Estimated by a model fitted to DFT

I-42d ZnGeP2(110) on top of C2221 Y3TaO7(100)
functional: ML-estimated r2SCAN+rVV10
ideal work of separation (W_sep): 0.94 J/m^2